# Predictions of a model fitted to DFT for real and hypothetical materials (not calculations)

With ML-DFT (r2SCAN), we obtain for intermetallic K$_5$FeCo$_4$Cu$_6$ (I4mm) an unscreened plasma frequency of 2.13 eV.
With ML-DFT (r2SCAN), we obtain for barium calcium ruthenium antimonide (Ba$_2$CaRuSb$_3$) (P3m1) an unscreened plasma frequency of 1.99 eV.
With ML-DFT (r2SCAN), we obtain for intermetallic AlTmSn$_3$ (Cmc2$_1$) an unscreened plasma frequency of 3.86 eV.
With ML-DFT (r2SCAN), we obtain for intermetallic IrCuZnGa (F-43m) an unscreened plasma frequency of 7.35 eV.
Calculations on Zr$_5$MnNb$_6$Ga$_2$CoPt$_2$ (Pna2$_1$) with ML-DFT (r2SCAN) yield an unscreened plasma frequency of 2.24 eV.
Calculations on ErNi2Al (P63/mmc) with ML-DFT (r2SCAN) yield an unscreened plasma frequency of 4.92 eV.
Calculations on Pd4ZnAl3 (R3) with ML-DFT (r2SCAN) yield an unscreened plasma frequency of 5.50 eV.
Calculations on Sc4Pt2PdGe (R-3m) with ML-DFT (r2SCAN) yield an unscreened plasma frequency of 4.31 eV.
Calculations on HfMg$_4$Ti$_3$Ga$_5$Cu$_5$ (Immm) with ML-DFT (r2SCAN) yield an unscreened plasma frequency of 2.64 eV.
Calculations on nickel zinc boride (Ni$_8$Zn$_2$B) (Immm) with ML-DFT (r2SCAN) yield an unscreened plasma frequency of 3.46 eV.
Calculations on intermetallic Sr$_6$Mg$_9$Pd$_4$Au$_2$ (C2/m) with ML-DFT (r2SCAN) yield an unscreened plasma frequency of 3.47 eV.
With ML-DFT (r2SCAN), we obtain for PdRh2O4 (Fd-3m) an unscreened plasma frequency of 1.94 eV.